Estimates from a network trained on simulations for real and hypothetical materials (not simulated directly).

trigonal Rb2Te [P-3m1]
functional: ML-r2SCAN
remark: without LO-TO splitting
top zone-centre optical mode: 105 cm⁻¹

monoclinic Cd2Ru3O8 [C2/m]
functional: ML-r2SCANh
remark: without LO-TO splitting
top zone-centre optical mode: 683 cm⁻¹

rhombohedral SrTh4AgTe2O16 [R3m]
functional: ML-r2SCAN
remark: without LO-TO splitting
top zone-centre optical mode: 752 cm⁻¹

Ba2YNiPO3 [P4/nmm]
functional: ML-r2SCAN
remark: without LO-TO splitting
top zone-centre optical mode: 626 cm⁻¹

SrPt(SeO3)2 [C2/c]
functional: ML-r2SCAN
remark: without LO-TO splitting
top zone-centre optical mode: 841 cm⁻¹

triclinic GeMo2Te2O10 [P-1]
functional: ML-r2SCAN
remark: without LO-TO splitting
top zone-centre optical mode: 889 cm⁻¹

MgTl2Si2 [P-3m1]
functional: ML-r2SCAN
remark: without LO-TO splitting
top zone-centre optical mode: 319 cm⁻¹

Sr2BiFeO6 [P4/n]
functional: ML-r2SCAN+U
remark: without LO-TO splitting
top zone-centre optical mode: 662 cm⁻¹

monoclinic Cu2CdCoSeS3 [Cm]
functional: ML-r2SCANh
remark: without LO-TO splitting
top zone-centre optical mode: 339 cm⁻¹

monoclinic Ga3InSb4 [P21]
functional: ML-r2SCAN+rVV10
remark: without LO-TO splitting
top zone-centre optical mode: 224 cm⁻¹

triclinic RaHf6O13 [P-1]
functional: ML-r2SCANh
remark: without LO-TO splitting
top zone-centre optical mode: 805 cm⁻¹

rhombohedral CoAlCr2N4 [R-3m]
functional: ML-r2SCAN
remark: without LO-TO splitting
top zone-centre optical mode: 698 cm⁻¹

cubic Hf15SnO32 [Im-3m]
functional: ML-r2SCAN
remark: without LO-TO splitting
top zone-centre optical mode: 766 cm⁻¹

tetragonal Hf2Ga [I4/mcm]
functional: ML-r2SCAN
remark: without LO-TO splitting
top zone-centre optical mode: 231 cm⁻¹

orthorhombic Y2MnInGe2 [Pnma]
functional: ML-r2SCAN
remark: without LO-TO splitting
top zone-centre optical mode: 243 cm⁻¹

orthorhombic BaNb2O6 [C222]
functional: ML-r2SCAN
remark: without LO-TO splitting
top zone-centre optical mode: 893 cm⁻¹